| Crystal | Symmetry | Theory | r²SCAN bandgap excluding SOC [eV] |
|---|---|---|---|
| triclinic Na2AlHfO7P | P-1 | ML-r2SCAN | 5.32 |
| monoclinic Nb2KPS10 | Pc | ML-r2SCAN | 1.80 |